ML estimates for real and hypothetical materials (not simulated directly)

A (0001)-oriented surface of Au3LiSe2 (space group P-3m1) was studied in ML-r²SCAN, where its E_vac − E_VBM equals 5.3 eV. PdSi(011)/GaAs(111)B was studied in ML-r2SCAN+rVV10 with HSE06 band edges (remark: this method failed a lab check), where its electron barrier height equals 0.8 eV. an amorphous SiO2/HfO2 stack with an oxide layer whose cations are 75% vanadium and 25% zirconium was studied in ML-r²SCAN (remark: a learned potential made the glass; this method failed a lab check; the HfO2 is largely crystalline), where its change in threshold voltage equals -0.19 V. Within ML-HSE06, InH3 (space group Cmcm) is found to have an estimated band gap of 2.6 eV.